{"compound": "Hf₈Cl₂₄Ge₄MnN₂S₁₀", "space_group": "P2/c, no. 13", "method": "ML-r2SCAN+rVV10", "universal anisotropy factor A_U": 1.9}
{"compound": "Ti4IrBi2", "space_group": "I4/mcm", "method": "ML-r²SCAN", "L* value": 76}
{"compound": "Ta₅Zn₂Sn₃Rh₁₀", "space_group": "P6̄m2, no. 187", "method": "ML-r²SCAN", "imaginary part of the interband dielectric function at 3 eV": 21}
{"compound": "Zn2Te3O8", "space_group": "C2/c", "system": "F on O's site, in the growth that favours it most", "method": "ML-r2SCAN with HSE06 band edges", "remark": "further charges may be stable", "defect formation energy at the valence band maximum (q = 0) [eV]": 1.5}